Surrogate-model predictions

Q: What does ML-estimated r²SCAN+rVV10 give for F-43m TiPtGe(110) on Pnma YAlO3(100)?
A: The work of separation W_sep is 1.93 J/m^2.

Task: estimate the ML-estimated r²SCAN+rVV10 result for Pnma Cs₂S(001)/R-3 CaSnO₃(10-14).
Answer: work of separation W_sep 0.79 J/m^2

Task: estimate the ML-estimated r²SCAN+rVV10 result for Im-3m Li(111)/I-4 Ti₃Ge(110).
Answer: work of separation W_sep 1.74 J/m^2

Q: What does ML-estimated r²SCAN+rVV10 give for Cmmm Ta₅B₆(010)/P6₃/mcm Ti₅Si₃(10-11)?
A: The work of separation W_sep is 4.77 J/m^2.

Q: What does ML-estimated r²SCAN+rVV10 give for P6₃/mmc Pt₂B(10-10)/Pm-3n Mo₃Ge(100)?
A: The work of separation W_sep is 4.27 J/m^2.

Task: estimate the ML-estimated r²SCAN+rVV10 result for I4₁/amd Sn(100)/Pm-3m YPd₃(111).
Answer: work of separation W_sep 2.33 J/m^2

Task: estimate the ML-estimated r²SCAN+rVV10 result for P6₃/mmc Tl(0001)/P6₃/mmc AuSn(10-11).
Answer: work of separation W_sep 1.23 J/m^2

Q: What does ML-estimated r²SCAN+rVV10 give for I4/mmm ZrAl3(101) on Pm-3m AuZn(110)?
A: The work of separation W_sep is 2.68 J/m^2.